Machine-learning estimates, not calculations

Crystal, Method, Remark, Result
P6₃/mmc Zr (0001)/Pm3̄m Rb₃AuO (110) interface, estimated r2SCAN+rVV10, this method failed a lab check: work of separation, ideal work of separation (W_sep) 1.56 J/m^2
Cmcm Pd₃S (001)/I4/mcm CoSn₂ (110) interface, estimated r2SCAN+rVV10, -, ideal work of separation (W_sep) 2.47 J/m^2
P6₃/mmc Cr₂AlC (0001)/Pm3̄m Pd₃Sn (100) interface, estimated r2SCAN+rVV10, -, ideal work of separation (W_sep) 4.84 J/m^2
Fm3̄m DyH₂ (111)/P6₃mc GaN (101̄0) interface, estimated r2SCAN+rVV10, this method failed a lab check: work of separation, ideal work of separation (W_sep) 2 J/m^2
P6/mmm TaB2(10-11) on P-3m1 TiS2(0001), estimated r2SCAN+rVV10, this method failed a lab check: work of separation, ideal work of separation (W_sep) 0.9 J/m^2
Im3̄m Nb (100)/Fd3̄m Si (110) interface, estimated r2SCAN+rVV10, this method failed a lab check: work of separation, ideal work of separation (W_sep) 4.23 J/m^2
Cmcm CaTi₂O₄ (021)/I4₁md TaAs (103) interface, estimated r2SCAN+rVV10, -, ideal work of separation (W_sep) 2.45 J/m^2
Pnma TiSi (110)/P6/mmm BaAg₅ (0001) interface, estimated r2SCAN+rVV10, -, ideal work of separation (W_sep) 1.91 J/m^2
I4/mmm NbGa₃ (101)/I4/mmm In (110) interface, estimated r2SCAN+rVV10, -, ideal work of separation (W_sep) 1.95 J/m^2
I4/mcm Ir₃Si (001)/P4̄m2 AlGaAs₂ (001) [zincblende (100)] interface, estimated r2SCAN+rVV10, this method failed a lab check: work of separation, ideal work of separation (W_sep) 2.46 J/m^2
P6/mmm YCu₅ (101̄0)/P2₁ HfZrO₄ (001) [ferroelectric hafnia (100)] interface, estimated r2SCAN+rVV10, this method failed a lab check: work of separation, ideal work of separation (W_sep) 1.8 J/m^2
Pm3̄m Po (100)/Pnma Sr₃GeO (010) interface, estimated r2SCAN+rVV10, this method failed a lab check: work of separation, ideal work of separation (W_sep) 0.99 J/m^2
Fd-3m LuRh2(111) on Fm-3m KF(100), estimated r2SCAN+rVV10, this method failed a lab check: work of separation, ideal work of separation (W_sep) 0.97 J/m^2
Fm3̄m PbS (100)/I4₁/amd TbPO₄ (110) interface, estimated r2SCAN+rVV10, -, ideal work of separation (W_sep) 0.46 J/m^2
P2₁3 PdGa (110)/P4/mmm TiAl (101) interface, estimated r2SCAN+rVV10, -, ideal work of separation (W_sep) 3.3 J/m^2
Fm3̄m NbN (100)/Immm V₃B₄ (001) interface, estimated r2SCAN+rVV10, -, ideal work of separation (W_sep) 5.93 J/m^2
Fm-3m GeTe(100) on R-3c LaAlO3(11-20), estimated r2SCAN+rVV10, -, ideal work of separation (W_sep) 0.6 J/m^2
Sr (111)/Sr-terminated orthorhombic perovskite-structured SrZrO₃ (010) stack, estimated r2SCAN+rVV10, this method failed a lab check: a work of adhesion's change between two substrates, separation work 0.68 J/m^2
Im3̄m Ta (100)/P4/mmm Sr₂Nb₅O₉ (001) interface, estimated r2SCAN+rVV10, -, ideal work of separation (W_sep) 2.38 J/m^2
R3̄c GaF₃ (101̄4)/Pnma SrZrO₃ (001) interface, estimated r2SCAN+rVV10, -, ideal work of separation (W_sep) 1.89 J/m^2
Im3̄m Mo (100)/I4̄2d CuGaSe₂ (110) interface, estimated r2SCAN+rVV10, this method failed a lab check: work of separation, ideal work of separation (W_sep) 2.61 J/m^2
Fm3̄m ScSb (100)/Pm3̄m Ti₃AlN (111) interface, estimated r2SCAN+rVV10, -, ideal work of separation (W_sep) 2.31 J/m^2
P6/mmm HfB₂ (0001)/P6₃/mmc Re (101̄0) interface, estimated r2SCAN+rVV10, -, ideal work of separation (W_sep) 5.41 J/m^2
Amm2 BaTiO₃ (100)/P6₃/mmc InGaO₃ (0001) interface, estimated r2SCAN+rVV10, -, ideal work of separation (W_sep) 1.21 J/m^2